Rough figures, taken from calculations and perturbed at random.

Question: For diffusion of Be-site Zn via Be vacancies in wurtzite beryllium monoxide (-2 charge state), what is the migration barrier (within the (0 0 1) plane) in approximate DFT-r2SCAN? Answer: 1.74 eV.
In the approximate DFT-HSE06 description of the H$_{\mathrm{i}}$–Sc$_{\mathrm{Hf}}$ complex in baddeleyite-type hafnium(IV) oxide, the binding energy (positive if they attract) (between neutral defects) is about 5.04 eV.
Property: transition level above valence band (+1/0); system: La$_{\mathrm{Zr}}$ in zircon-type ZrSiO$_4$; approximate PBE0 value: about 0.65 eV.
This section concerns the Σ13(510) boundary of Mo with S segregated to both interstitial position 1 and the compact substitutional site, whose segregation energy per defect in approximate r2SCAN (Ansatz, relaxing) is -2.5 eV.
For the electron barrier from the first layer into the second of Al0.5Ga0.5As0.0625P0.9375/In0.3125Al0.5Ga0.1875As on GaAs(001), approximate HSE06 with spin–orbit coupling yields about 0.11 eV.
At the approximate r2SCAN+rVV10 with HSE06 band edges level, the hole barrier for MoO$_2$ (100) (P2$_1$/c)/ScAlN$_2$ (100) (Pmc2$_1$) [wurtzite (11-20)] (remark: this method failed a lab check: a barrier's change between two metals on one substrate) is 1.63 eV.
For reference, the approximate r2SCAN+rVV10 with HSE06 band edges electron barrier for BaO-terminated cubic perovskite-structured BaSnO$_3$ (001) covered by Sn (100) is about -0.63 eV.
For reference, the approximate DFT-HSE06 metastable transition level above valence band (+2/+1) for the Si$_{\mathrm{Al}}$–N$_{\mathrm{O}}$ complex in rhombohedral lanthanum aluminium oxide (#167) is 1.76 eV.
For a system consisting of Sb_Ge or Sb_Si at the interface between Si and the Si$_{0.75}$Ge$_{0.25}$(001) substrate (2D concentration of 1.66×10¹⁴ atoms per cm²) (remark: the alloy is an ordered stand-in), the approximate DFT-HSE06 segregation energy (from the interior of Si0.75Ge0.25) is about 0.0 eV.
